Properties predicted by machine learning for known or invented materials (not simulated directly).

Q: What does ML-r²SCAN give for NdMgNi₄H₇ (F-43m)?
A: The average elastic wave velocity v_m is 2.6 km/s.

Q: What does ML-r²SCAN+rVV10 give for BaLiBiSe₃ (P2₁/m) (T = 300 K)?
A: The phonon frequency below which 50% of the heat is carried is 30 cm-1.

Task: estimate the ML-r²SCAN result for HgIn (Pm-3m).
Answer: imaginary part of the interband dielectric function at 1.25 eV 13

Q: What does ML-r²SCAN+rVV10 give for NaCoH₁₂C₂₂ (P6₃/mmc)?
A: The Young's modulus E is 70 GPa.

Task: estimate the ML-HSE06 with spin–orbit coupling result for the junction between Ge and InP, coherently strained to (001)-oriented Si.
Answer: predicted band gap of the first layer 0.53 eV

Q: What does ML-r²SCAN+rVV10 give for Ba₄ScIn₃Ag₄Te₁₂ (P2₁) (T = 300 K)?
A: The lattice thermal diffusivity is 0.35 mm²/s.

Task: estimate the ML-r²SCAN+rVV10 result for Bi₂Te₁₈IrI₉ (P-1).
Answer: κ_L,min 0.23 W/m·K

Q: What does ML-r²SCAN give for LuLF (LiLuF₄) (P4/nbm)?
A: The P-wave velocity V_P is 4.8 km/s.

Task: estimate the ML-r²SCAN+U and HSE06 result for Co₆Ag₂Sn₃Cl₂O₁₂ (I4/mmm).
Answer: frequency of the most intense IR-active phonon 474 cm-1

Task: estimate the ML-r²SCAN result for Ca₂Cu₄Si₃Sn (P4mm).
Answer: reflectivity at the bottom of the spectral dip 35 %

Q: What does ML-r²SCAN give for ScRh₂Mg₂C (P4/mmm)?
A: The imaginary part of the interband dielectric function at 1.5 eV is 16.

Q: What does ML-r²SCAN give for La8Y4Si3PdPt2 (C2/c)?
A: The crystal binding energy relative to isolated atoms is 5.0 eV/atom.

Task: estimate the ML-r²SCAN+U result for MnCa₃O₈ (Cm) (T = 300 K).
Answer: heat-capacity-weighted anharmonic linewidth (% of frequency) 3.3

Q: What does ML-r²SCAN+rVV10 give for In(101) on Si3N4(10−10) (α-silicon nitride structure) (remark: this method failed a lab check)?
A: The angle of contact is 0 deg.

Task: estimate the ML-r²SCAN result for a neutral Vac_O center in Ca₂CdTeO₆ (Cc).
Answer: change in net magnetic moment per vacancy 0.00 Bohr magnetons

Task: estimate the ML-r²SCAN result for CsNbB₂O₆ (Pmn2₁).
Answer: elastic constant C13 34 GPa